ML estimates for real and hypothetical materials

Calculations on GaSbOSe2 [C2/m] with ML-HSE06+D3 yield a static k value of 23.8. Calculations on LiGeAsTe [Pca2_1, orthorhombic] with ML-r²SCAN and r²SCAN+rVV10 yield a static k value of 10.7. Calculations on Fr2RbTaO4 [R-3, rhombohedral] with ML-PBE0 yield a static k value of 8.0. With ML-r2SCAN, we obtain for Mg2Sc3TiS8 [R-3m, rhombohedral] a static k value of 13.5. With ML-r2SCAN, we obtain for V2Se2O9 [Cc, monoclinic] a static k value of 23.0. Calculations on RuP3O9 [P-1, triclinic] with ML-r2SCAN yield a static k value of 4.99. Calculations on BiSeS [Cmc2_1, orthorhombic] with ML-r2SCAN yield a static k value of 52.3. With ML-r2SCAN, we obtain for KLi2PS4 [I-42m] a static k value of 6.9. With ML-PBE0, we obtain for Na2MgPu(PO4)2(SO4) [Cc, monoclinic] a static k value of 8.5. Calculations on CaBi2O4 [R-3m, rhombohedral] with ML-r²SCAN and r²SCAN+rVV10 yield a static k value of 11.8. With ML-r2SCAN, we obtain for Gd3Y2Mg9Sc4N15 [P-1, triclinic] a static k value of 37.6. With ML-r2SCAN, we obtain for TlCaF5 [C2/c, monoclinic] a static k value of 9.2. Calculations on La2NiGaO6 [P21/c] with ML-r²SCAN+U and HSE06 yield a static k value of 23.0. Calculations on Ti11IrO24 [P3m1] with ML-r²SCAN+U and HSE06 yield a static k value of 73. With ML-r²SCAN+U and HSE06, we obtain for Mn3Cr3Ti2O16 [P1, triclinic] a static k value of 22.9. With ML-r2SCAN, we obtain for PbIF7 [P2_1/m, monoclinic] a static k value of 15.3. With ML-r²SCAN+U and HSE06, we obtain for Ba3SiZr2O9 [C2/m, monoclinic] a static k value of 34.6. With ML-r²SCANh, we obtain for CaInGaSnN4 [Pc, monoclinic] a static k value of 11.1. Calculations on YCuF5 [P-1, triclinic] with ML-r2SCAN yield a static k value of 6.8. Calculations on In2SiO3 [Cmc2_1, orthorhombic] with ML-r²SCANh yield a static k value of 18.0. Calculations on FeHfSbO6 [P4_2nm, tetragonal] with ML-r²SCAN+U and HSE06 yield a static k value of 18.1. With ML-r2SCAN, we obtain for BaLaCuS3 [Cmcm] a static k value of 14.9. Calculations on Ba5Yb2O10 [P-1, triclinic] with ML-r²SCANh yield a static k value of 21.1. Calculations on Cs5AuP2 [P63/mmc] with ML-r2SCAN yield a static k value of 13.5.